Crystal & Space group & Case & Theory & Remark & Result \\
\hline
amorphous Si63Mg37 oxynitride with 38% N & - & - & ML-DFT-r2SCAN & a learned potential made the glass & formation energy -2.17 eV/atom \\
1T'-MoTe$_2$ (001) on monoclinic CaTiSiO$_5$ (100) & - & - & ML-r²SCAN+rVV10 & this method failed a lab check & work of separation 0.33 J/m² \\
Ni$_2$Ge/GaSb (110) stack & - & - & ML-DFT-r2SCAN & - & interface energy 0.83 J/m² \\
LaTa$_4$Y$_2$ & No. 12 & (112) surface & ML-r²SCAN+rVV10 & - & surface energy 1.48 J/m² \\
zinc blende TeZn & - & O$_\text{Te}$ & ML-DFT-HSE06 & further charges may be stable & transition level above valence band (0/-1) 1.79 eV \\
Ca3HfSi2N6 & P-3m1 & - & ML-r²SCAN+rVV10 & - & formation energy -1.50 eV per atom \\
MgPRh & No. 31 & - & ML-DFT-HSE06 & - & predicted band gap 0.00 eV \\
Ga$_{0.75}$Al$_{0.25}$As/Ga$_{0.9375}$Al$_{0.0625}$As, pseudomorphic on Al$_{0.25}$Ga$_{0.75}$As(001) & - & - & ML-HSE06 with spin–orbit coupling & this method failed a lab check & electron barrier from the first layer into the second -0.15 eV \\